{"formula": "Rb4ScSi3S8", "sg": "R-3m", "xc": "ML-r²SCAN+rVV10", "formation energy [eV/atom]": -1.32}
{"formula": "Ba2AuGa4Al3", "sg": "Im-3", "xc": "ML-r²SCAN", "formation energy [eV/atom]": -0.42}